Machine-learning estimates, not calculations

formula; system; functional; migration energy [eV]
SiC; vacancy-assisted Cd on C sites (with V_C) [+2], 4H; ML-predicted r2SCAN; 4.68